Rough figures, taken from calculations and perturbed at random

| Compound | Symmetry | System | Functional | Remark | Result |
|---|---|---|---|---|---|
| wurtzite GaN | P63mc | Cd on Ga's site next to F on N's site | approximate HSE06 | - | transition level above valence band (+1/-1) 3.74 eV |
| sinoite (Si<sub>2</sub>N<sub>2</sub>O) | - | C–vacancy defect pair (C<sub>N</sub>–Vac<sub>N</sub>) | approximate HSE06 | C_N–v_N can rearrange into a lower defect; v_N(0) can rearrange into a lower defect; v_N can rearrange into a lower defect | binding energy (positive if they attract) (C_N(-1) + v_N(0) → C_N–v_N(-1)) -0.04 eV |
| monoclinic HfO2 | P21/c | Zr on Hf's site next to Zr on Hf's site | approximate HSE06 | - | binding energy (positive if they attract) (between neutral defects) -0.27 eV |
| monoclinic ZrO2 | P21/c | Nb on Zr's site next to Sr on Zr's site | approximate HSE06 | the host may rearrange around Nb_Zr–Sr_Zr(+2); a lower state of Nb_Zr–Sr_Zr(+2) may be missing; the host may rearrange around Nb_Zr–Sr_Zr(+1) | transition level above valence band (+2/+1) 1.11 eV |
| monoclinic hafnium zirconium oxide HfZrO<sub>4</sub> | No. 7 | Sr–Y defect pair (Sr<sub>Hf</sub>–Y<sub>Zr</sub>), an ordered alloy | approximate HSE06 | the host may rearrange around Sr_Hf–Y_Zr(0) | transition level above valence band (0/-1) 1.11 eV |
| 4H-SiC | P63mc | Ga on Si's site next to Si on C's site | approximate HSE06 | Ga_Si–Si_C(+5) can rearrange into a lower defect; Ga_Si–Si_C(+5) may not be converged; Ga_Si–Si_C(+1) can rearrange into a lower defect; Ga_Si–Si_C can rearrange into a lower defect | transition level above valence band (+5/+1) -0.08 eV |
| WSe2 | P63/mmc | Ti migration by the interstitial mechanism, bulk 2H, charge +2, unpaired electrons: 2 | approximate HSE06 | r2SCAN's barrier changed by -0.13 eV from the smaller supercell to the larger, so it may not be converged in the cell's size | migration barrier (within the (0 0 1) plane) 0.89 eV |
| α-Al<sub>2</sub>O<sub>3</sub> | No. 167 | Ca–Cl defect pair (Ca<sub>Al</sub>–Cl<sub>O</sub>) | approximate HSE06 | Ca_Al–Cl_O(-2) has rearranged away from the named sites; the host may rearrange around Ca_Al–Cl_O(-2); at or just beyond a band edge in HSE06 | transition level above valence band (0/-2) 7.65 eV |
| monoclinic Ga<sub>2</sub>O<sub>3</sub> | - | Al–vacancy defect pair (Al<sub>Ga</sub>–Vac<sub>Ga</sub>) | approximate HSE06 | Al_Ga–v_Ga(+1) can rearrange into a lower defect; Al_Ga–v_Ga can rearrange into a lower defect; v_Ga(+1) can rearrange into a lower defect; the host may rearrange around v_Ga(+1); v_Ga can rearrange into a lower defect | binding energy (positive if they attract) (Al_Ga(0) + v_Ga(+1) → Al_Ga–v_Ga(+1)) -0.91 eV |
| c-Si | - | B–Pt defect pair (B<sub>Si</sub>–Pt<sub>Si</sub>) | approximate HSE06 | - | binding energy (positive if they attract) (Fermi level at mid-gap) 0.56 eV |
| zincite (ZnO) | - | Mg–Na defect pair (Mg<sub>Zn</sub>–Na<sub>Zn</sub>) | approximate HSE06 | a level of Mg_Zn–Na_Zn(0) may be missing; a level of Na_Zn may be missing | binding energy (positive if they attract) (Mg_Zn(0) + Na_Zn(-1) + h⁺ → Mg_Zn–Na_Zn(0)) 0.26 eV |
| anatase TiO<sub>2</sub> | - | Y–Y defect pair (Y<sub>Ti</sub>–Y<sub>Ti</sub>) | approximate HSE06 | - | transition level below conduction band (0/-1) 2.14 eV |
| rutile SnO<sub>2</sub> | - | N–Zn defect pair (N<sub>O</sub>–Zn<sub>Sn</sub>) | approximate HSE06 | - | binding energy (positive if they attract) (N_O(0) + Zn_Sn(0) → N_O–Zn_Sn(0)) 1.88 eV |
| 3C-GaP | - | Cd–Zn defect pair (Cd<sub>Ga</sub>–Zn<sub>Ga</sub>) | approximate HSE06 | - | binding energy (positive if they attract) (Fermi level at the valence band's top) 0.24 eV |
| SrTiO3 | I4/mcm | Si migration by the interstitial mechanism, tetragonal, charge +4 | approximate r2SCAN | - | migration barrier (in all three dimensions) 1.6 eV |
| wurtzite AlN | - | Sc–Ti defect pair (Sc<sub>Al</sub>–Ti<sub>Al</sub>) | approximate HSE06 | - | transition level above valence band (+1/0) 3.45 eV |